Source of all values: a machine-learned model estimating the named method's output, not calculations or measurements. Some random noise has been added.

With the ML-estimated HSE06 functional, the binding energy (energy released when two neutral defects form a neutral pair) for SiGe with a single N interstitial sitting right next to the C-on-Si substitution works out to 0.27 eV.
What does ML-estimated HSE06 give for the binding energy of the F-on-N substitution as a nearest neighbour of Co at an interstitial site in wurtzite GaN (remark: all defects neutral)? 1.9 eV.
This section concerns Bi(0001) in contact with NiSi(011) (MnP structure) across an interface containing Cl at an areal density of 6.8 nm^-2 (remark: this method has passed no lab check, and failed one on pairs that react), whose relaxed work of adhesion in ML-estimated r2SCAN+rVV10 is 0.4 J/m2.
Method: ML-estimated r2SCAN; property: best-site segregation energy (interface minus semiconductor interior); structure: the Fe3Si/SiGe(110) interface with Al on the Si sublattice (remark: an idealized interface); value: about -0.7 eV.
Next is a complex of the Bi_S substitutional defect and an empty S lattice site at nearest-neighbour separation in bulk 2H-WS2, where ML-estimated HSE06 puts the neutral complex binding energy at 0.5 eV.
Checked the ML-estimated HSE06 complex binding energy (sum of the two neutral formation energies minus that of the neutral pair) for F substituting for S paired with a single vanadium interstitial at nearest-neighbour distance in ZnS and got 1.6 eV.
Density functional theory with ML-estimated HSE06 puts the neutral-pair binding energy (positive when the pair is more stable than its separate neutral parts) for the nearest-neighbour configuration of the Ru_Si substitutional defect and Ta on the Si sublattice in silicon at about 2.47 eV.
For a single Ti interstitial as a nearest neighbour of Br on the O sublattice in rock-salt MgO, the ML-estimated HSE06 binding energy (separated minus paired, all defects neutral) is 0.13 eV.
Evaluating the work of separation (relaxed separated slabs minus the joined interface, per unit area, with the impurity on its preferred side) for Os(0001) bonded to B-ended ScB2(0001) (aluminium diboride structure) with F at a coverage of 1/4 ML in between (remark: this method has passed no lab check, and failed one on pairs that react) with ML-estimated r2SCAN+rVV10 gives about 4.4 J/m2.
With exchange and correlation described by ML-estimated HSE06, the binding energy (energy released when two neutral defects form a neutral pair) for a single Cr interstitial and a single Cl interstitial on neighbouring sites in Ge (Fd-3m) is about 0.4 eV.
With exchange and correlation described by ML-estimated r2SCAN, the interface segregation energy for an interstitial H atom at the interface between Zr5Si3 and Si(111) (remark: an idealized interface) is -1.9 eV.
